Predictions of a model fitted to DFT for real and hypothetical materials.

Fr2PdH6 [No. 225] by ML-r2SCAN -> mean electron mass 0.8 m_e
amorphous silicon-arsenic-antimony-tellurium (6 at.% Si, 9 at.% As, 19 at.% Sb and 66 at.% Te) by an ML model of a learned potential -> density 5.6 g/cm³
gallium phosphide [No. 216], (110) slab by ML-r²SCAN+rVV10 -> ionization energy 5.5 eV
two-layer PdSO3 slab by ML-r²SCAN+rVV10 (remark: this method failed a lab check) -> work of separation 0.31 J/m²
Hg2MgGeTe4 [No. 121], neutral Te vacancy defect, Te-rich limit by ML-r2SCAN -> defect formation energy 1.5 eV
K2NbSBr5 [No. 107] by ML-r²SCAN+rVV10 -> estimated band gap 1.5 eV
KBaTaRh4O9 [No. 99] by ML-r2SCAN -> estimated band gap 0.0 eV
Sc3CuS [No. 221], (211) slab by ML-r2SCAN -> work function 3.1 eV
GaRe4B12Ir [No. 166] by ML-r2SCAN -> plasma frequency 3.4 eV
Ac7Mo7O30 [No. 148], single Ac ↔ Mo site swap, charge: 0 by ML-r²SCAN+U -> energy to exchange two nearby atoms 4.0 eV
TaVMo2O11 [No. 5] by ML-r2SCAN -> electronic permittivity 4.8
monolayer WSe2 on Zn(10-10) by ML-r²SCAN+rVV10 -> unrelaxed work of separation 0.4 J/m²
Li3FeNi(P2O7)2 [No. 1] by ML-HSE06 -> estimated band gap 3.8 eV
ScPS4 [Pnna] by ML-r²SCAN and r²SCAN+rVV10 -> static permittivity 9
Tm4CO4 [No. 36] by ML-r2SCAN -> hole mass 1.9 m_e
Mo (110)/1L-MoSSe (Se side down) by ML-r²SCAN+rVV10 with HSE06 band edges (remark: this method failed a lab check) -> electron barrier 0.9 eV